# ML estimates

With ML-r2SCAN meta-GGA, we obtain for YPtGe in P63/mmc an estimated bandgap of 0.00 eV.
With ML-HSE06 hybrid DFT, we obtain for C3H6N8 in P-1 an estimated bandgap of 4.88 eV.
With ML-r2SCAN+rVV10 with HSE06 band edges, we obtain for GaSb(110) covered by Sc2C(0001) (remark: this method failed a lab check) an electron injection barrier of 0.39 eV.
Calculations on a β-AlGaO3/β-AlIn0.5Ga0.5O3 heterostructure grown on β-Al0.5Ga1.5O3(001) with an ML model of a dielectric-dependent hybrid+SOC (remark: this method failed a lab check) yield a conduction band offset (second layer relative to the first layer) of -0.85 eV.
With ML-r2SCAN+rVV10, we obtain for C14H6CoKN2O8 in I4_1/a, no. 88 an effective mass of holes of 22.3 m₀.
With ML-HSE06 hybrid DFT, we obtain for a (110) slab of Ca2 O4 Ti1 in Pbam, no. 55 (from the bulk band edges) an ionization potential of 4.78 eV.
Calculations on CaBe5PN3 in P21/c with ML-r2SCAN+rVV10 yield an estimated bandgap of 1.89 eV.
Calculations on H2 Na3 O9 P2 Tl1 in C2/m, no. 12 with ML-r2SCAN meta-GGA yield an average electron effective mass of 0.84 m₀.
Calculations on the aluminum–gold anti-site defect pair in Al2 Au1 in Fm-3m, no. 225 (charge: 0) with ML-r2SCAN meta-GGA yield an antisite pair formation energy (nearby sites) of 2.33 eV.
Calculations on a (1-11) slab of Cl8 Cu1 I1 La2 Na2 in P1, no. 1 with ML-r2SCAN meta-GGA yield an ionization potential of 5.74 eV.
With ML-r2SCAN+rVV10, we obtain for glassy Sn0.76Zn0.16In0.08O1.8 (remark: a learned potential made the glass) a density of 6.51 g/cm3.
With ML-r2SCAN meta-GGA, we obtain for a (031) slab of Cu3 Ta2 Zn3 in Pmmn, no. 59 a workfunction of 4.54 eV.
Calculations on Ag2 Au3 Cs6 Ga21 Sr2 in C2/c, no. 15 with ML-r2SCAN+rVV10 yield a heat of formation of -0.29 eV/atom.
Calculations on amorphous Ge12Sb9Se62S17 with ML-r2SCAN+rVV10 (remark: a learned potential made the glass) yield a modulus of elasticity of 13.7 GPa.
Calculations on AlAs(100) covered by Zr2InN(0001) with ML-r2SCAN+rVV10 with HSE06 band edges (remark: this method failed a lab check) yield an electron injection barrier of 0.86 eV.
Calculations on Bi6TeO12 in R-3 (at 300 K) with ML-r2SCAN+rVV10 yield a κ_lat without phonon-isotope scattering of 2.53 W m⁻¹ K⁻¹.
Calculations on a (10-10) slab of B1 Ge1 O5 Sc1 in P3_1, no. 144 with ML-r2SCAN meta-GGA yield an ionization potential of 7.67 eV.
With ML-r2SCAN+rVV10, we obtain for (SiO₂)₀.₇₇₅(B₂O₃)₀.₁₂₄(ZrO₂)₀.₁₀₁ glass (remark: a learned potential made the glass) a density of 2.38 g/cm3.
With ML-r2SCAN+D3, we obtain for glassy Ge26Sb22Te52 (remark: a learned potential made the glass) an E_form of 0.03 eV/atom.
Calculations on a (01-15) slab of Ba1 Mg2 Sn1 Y1 in R-3m, no. 166 with ML-r2SCAN meta-GGA yield a workfunction of 3.07 eV.
With ML-r2SCAN meta-GGA, we obtain for a (001) slab of Ba3 N6 Si2 Sr2 in C2/m, no. 12 a specific surface energy of 0.71 J m⁻².
Calculations on Cu1 K8 S3 Te1 Th2 in P3m1, no. 156 with ML-r2SCAN meta-GGA yield an estimated bandgap of 0.00 eV.
Calculations on the (20-21) surface of Co2WIn in P63/mmc with ML-r2SCAN meta-GGA yield a workfunction of 4.48 eV.
With ML-r2SCAN with HSE06 band edges, we obtain for the ScIn3/c-BN(001) metal-semiconductor junction (remark: this method failed a lab check) an electron injection barrier of 2.99 eV.